Estimates, from a fitted model

# ML-estimated thermal conductivity κ [W/(cm K)]; ML-estimated bulk modulus K [GPa]; ML-estimated enthalpy of formation [eV/atom]; ML-estimated atomic volume Ω [Å³ per atom]; ML-estimated Debye temperature θ_D [kelvin]
LaMg3NiSb6 is 0.100, 58, -0.56, 25, 243
CuBa1.5Ge0.5S4 is 0.0085, 46, -1.30, 24, 255
CdSnS2 is 0.0116, 41, -0.57, 23, 211
AgBiO2 is 0.0175, 63, -0.85, 17.5, 192
Ag3BiSe4 is 0.0070, 50, -0.18, 24, 146
B3PdP4 is 0.222, 150, -0.38, 12.7, 610
Yb2Pr2Si6Bi2Se21 is 0.0075, 40, -0.97, 27, 192
Gd12TiIn6B3Br12 is 0.0099, 47, -1.38, 26, 194
Ag2Sn0.97Si0.03Se3 is 0.00308, 42, -0.26, 27, 155
NaMgPb is 0.082, 27, -0.23, 28, 184
CaCoSiO4 is 0.0328, 110, -2.77, 11.9, 548
Ba4SmB3O10 is 0.0145, 75, -3.20, 15.4, 330
Tm3CrAs5 is 0.0487, 90, -1.09, 20, 259
Ga8Pb3S15 is 0.0121, 40, -0.81, 23, 246
HfSnSe4 is 0.0219, 34, -0.94, 26, 188
Cu1.7Pd0.3 is 2.25, 150, -0.07, 12.3, 327